Rough figures, taken from calculations and perturbed at random

Task: estimate the approximate hybrid DFT (HSE06) result for an O vacancy complexed with a La-on-Zr substitution in ordered Hf0.5Zr0.5O2 (space group Pc, No. 7) (long-range-ordered alloy).
Answer: Eb for La_Zr′ + V_O× ⇌ (La_Zr–V_O)′ (energy cost of separating the pair) 0.9 eV

Q: What does approximate hybrid DFT (HSE06) give for a F-on-N substitution complexed with a Be-on-Ga substitution in GaN (gallium nitride)?
A: The Eb for Fermi level at the valence band maximum (energy cost of separating the pair) is 1.47 eV.

Task: estimate the approximate hybrid DFT (HSE06) result for Hf on Si's site next to interstitial O in beta-Si3N4 (space group P63/m).
Answer: Eb for neutral pair from neutral constituents (energy cost of separating the pair) 0.61 eV

Q: What does approximate hybrid DFT (HSE06) give for a F vacancy complexed with a Na-on-Ca substitution in CaF2 (calcium fluoride) (space group Fm-3m, No. 225)?
A: The Eb for Na_Ca′ + V_F′ ⇌ (Na_Ca–V_F)′′ (energy cost of separating the pair) is -0.76 eV.

Q: What does approximate hybrid DFT (HSE06) give for O on As's site next to Si on Al's site in zinc-blende AlAs (space group F-43m)?
A: The Eb for O_As′ + Si_Al• ⇌ (O_As–Si_Al)× (energy cost of separating the pair) is 1.41 eV.

Q: What does approximate hybrid DFT (HSE06) give for a Li-on-Zn substitution complexed with a Hf-on-In substitution in InGaZnO4 (IGZO) (space group P2/m, No. 10) (long-range-ordered alloy)?
A: The Eb for Hf_In• + Li_Zn• ⇌ (Hf_In–Li_Zn)•• (energy cost of separating the pair) is 0.17 eV.

Task: estimate the approximate hybrid DFT (HSE06) result for a Nb-on-Hf substitution complexed with a F-on-O substitution in baddeleyite-type hafnium oxide.
Answer: Eb for neutral pair from neutral constituents (energy cost of separating the pair) 1.53 eV

Q: What does approximate hybrid DFT (HSE06) give for Si on C's site next to Sn on C's site in C (space group Fd-3m)?
A: The Eb for Si_C× + Sn_C× + h⁺ ⇌ (Si_C–Sn_C)• (energy cost of separating the pair) is -2.11 eV.

Task: estimate the approximate hybrid DFT (HSE06) result for In on Zn's site next to a vacancy of Zn in wurtzite ZnO (space group P63mc).
Answer: Eb for In_Zn• + V_Zn× ⇌ (In_Zn–V_Zn)• (energy cost of separating the pair) 0.49 eV

Task: estimate the approximate hybrid DFT (HSE06) result for P on Te's site next to P on Te's site in ZnTe (space group F-43m).
Answer: Eb for P_Te′ + P_Te′ + 3 h⁺ ⇌ (P_Te–P_Te)• (energy cost of separating the pair) 0.26 eV

Q: What does approximate hybrid DFT (HSE06) give for a Cu-on-Ga substitution complexed with an As-on-Ga antisite in GaAs (gallium arsenide)?
A: The Eb for As_Ga•• + Cu_Ga′ ⇌ (As_Ga–Cu_Ga)• (energy cost of separating the pair) is 0.67 eV.

Task: estimate the approximate hybrid DFT (HSE06) result for an O vacancy complexed with a Si-on-Al substitution in rhombohedral lanthanum aluminate (space group R-3c, No. 167).
Answer: Eb for Si_Al• + V_O× ⇌ (Si_Al–V_O)• (energy cost of separating the pair) 0.28 eV